Neither calculated nor measured, every value below is a machine-learned model's estimate of what the named method would find. Some random noise has been added.

If you need the pairing energy (energy released on pairing) for neutral pair from neutral constituents for the Cl-Br pair (Cl_i–Br_O) in tetragonal germania, ML-HSE06 gives 1.8 eV.
The entry for the F$_{\mathrm{Ge}}$-Pt$_{\mathrm{Ge}}$ associate in zinc-blende Si$_{0.5}$Ge$_{0.5}$ (an ordered alloy) records the ML-HSE06 E$_{bind}$ (neutral pair from neutral constituents, energy cost of separating the pair) as 1.00 eV.
At the ML-r2SCAN level, the best-site segregation energy (interface minus semiconductor interior) for the Na (bcc)/Si (001) interface with gallium at a site normally held by Si (remark: an idealized interface) is -0.77 eV.
For one nitrogen atom in place of a host Si atom at the interface between Au and Si (110) (remark: an idealized interface), we find the ML-r2SCAN best-site segregation energy (interface minus semiconductor interior) to be -2.4 eV.
In this work, the segregation energy (final minus initial energy as the dopant leaves the semiconductor interior for the best interface site) for tellurium occupying one Si site at the ErS/Si (111) interface (remark: an idealized interface) at the ML-r2SCAN level is about -2.30 eV.
For a system consisting of a single indium atom replacing Si at the interface between Re (hcp) and Si (111) (remark: an idealized interface), the ML-r2SCAN segregation energy (final minus initial energy as the dopant leaves the semiconductor interior for the best interface site) is -1.3 eV.
Our ML-r2SCAN+rVV10 estimate of the interfacial work of separation (both surfaces relaxed, impurity retained by the one that binds it more strongly) for the Ni (111)/bixbyite-type Y2O3 (110) stack with sulfur impurities at 6.3e14 cm⁻² between the layers (remark: this method failed a lab check: a work of adhesion's change between two substrates) is 1.0 J/m².
Within ML-HSE06, the association energy (energy released on pairing) for neutral pair from neutral constituents for the complex formed by a Hf interstitial defect and Sn at a substitutional site in Si-I comes to 0.36 eV.
This section concerns a nearest-neighbor Nb_i–Sc_In pair in bixbyite In2O3, whose association energy (positive means attraction) for neutral pair from neutral constituents in ML-HSE06 is 0.3 eV.
Checked the ML-r2SCAN segregation energy per dopant atom for a single carbon atom replacing Si at the SiGe (110) face beneath a layer of Nb3Ge (A15) (remark: an idealized interface) and got -2.1 eV.
Checked the ML-HSE06 binding energy of the added interstitial for one iron atom in an interstitial position held at a single Sn2V defect in diamond cubic Si (remark: all defects neutral) and got 2.12 eV.
